Calculated results with some random noise added

approximate HSE06 predicts that the Al_Hf substitutional defect directly beside a single Al atom replacing Hf in polar orthorhombic HfO2 (remark: the host may rearrange around Al_Hf–Al_Hf(0)) has a binding energy of the neutral pair of 1.38 eV.